Machine-learning estimates, not calculations

## SiC (space group P63mc), W_Si–V_Si pair [+2], 4H
ML-estimated r2SCAN results
activation energy for migration: 5.53 eV

## rutile (TiO2), single Nb atom replacing Ti directly beside the Na interstitial
ML-estimated HSE06 results
binding energy with pair and constituents neutral: -0.03 eV

## θ-Al2O3, +4 state of interstitial Nb
estimated r2SCAN results
hopping barrier for long-range diffusion: 1.66 eV

## bixbyite In2O3 (space group Ia-3), B_In-Mo_In complex
ML-estimated HSE06 results
association energy for B_In(0) + Mo_In(+2) → B_In–Mo_In(+2): 0.46 eV

## InGaZnO4 (space group P2/m), Be-on-In substitution as a nearest neighbour of a single Li interstitial, an ordered alloy
ML-estimated HSE06 results
energy gain upon Be_In(-1) + Li_i(+1) → Be_In–Li_i(0): 0.92 eV

## beta-Ga2O3, Ge_Ga-P_Ga pair
estimated HSE06 results
binding energy for all-neutral constituents: 0.19 eV

## monoclinic HfO2 (space group P21/c), aluminum atom occupying a hafnium site paired with beryllium on the hafnium site
estimated HSE06 results
binding energy (positive if they attract) (Fermi level at the host's own trapped hole's level): 0.89 eV

## SnO2, diffusing As interstitials [+1], rutile
estimated r2SCAN results
energy barrier for diffusion (excluding formation): 0.76 eV